Crystal, Functional, Remark, Result
CdTe/Zn0.4375Cd0.5625S0.5Te0.5 on CdTe(110), ML-HSE06+SOC, this method failed a lab check, conduction-band edge of Zn0.4375Cd0.5625S0.5Te0.5 above that of CdTe -0.55 eV
"In0.8125Ga0.1875As/Al0.25Ga0.75P, strained to In0.5Al0.5As (001)", ML-HSE06+SOC, this method failed a lab check, conduction-band edge of Al0.25Ga0.75P above that of In0.8125Ga0.1875As 0.51 eV
"GaAs0.375Sb0.625/In0.0625Ga0.9375As0.6875Sb0.3125, strained to GaAs (110)", ML-HSE06+SOC, this method failed a lab check, conduction-band edge of In0.0625Ga0.9375As0.6875Sb0.3125 above that of GaAs0.375Sb0.625 0.03 eV
"In0.1875Al0.1875Ga0.625Sb/In0.375Ga0.625As, strained to InAs (001)", ML-HSE06+SOC, this method failed a lab check, conduction-band edge of In0.375Ga0.625As above that of In0.1875Al0.1875Ga0.625Sb -0.96 eV
"AlAs0.0625Sb0.9375/In0.6875Al0.3125As, strained to AlSb (110)", ML-HSE06+SOC, this method failed a lab check, conduction-band edge of In0.6875Al0.3125As above that of AlAs0.0625Sb0.9375 -1.26 eV
"In0.375Ga0.625As0.4375Sb0.5625/Al0.0625Ga0.9375Sb, strained to In0.555Ga0.445As (110)", ML-HSE06+SOC, this method failed a lab check, conduction-band edge of Al0.0625Ga0.9375Sb above that of In0.375Ga0.625As0.4375Sb0.5625 0.30 eV
"In0.8125Al0.1875P/In0.5Al0.5As0.8125P0.1875, strained to GaAs (001)", ML-HSE06+SOC, this method failed a lab check, conduction-band edge of In0.5Al0.5As0.8125P0.1875 above that of In0.8125Al0.1875P 0.08 eV
"GaAs0.6875P0.3125/Al0.8125Ga0.1875As, strained to GaAs (001)", ML-HSE06+SOC, this method failed a lab check, conduction-band edge of Al0.8125Ga0.1875As above that of GaAs0.6875P0.3125 0.02 eV